Surrogate-model predictions

Q: What does estimated r²SCAN+rVV10 give for α-W(110)/tetragonal Fe₂B(001)?
A: The work of separation is 5.85 J m⁻².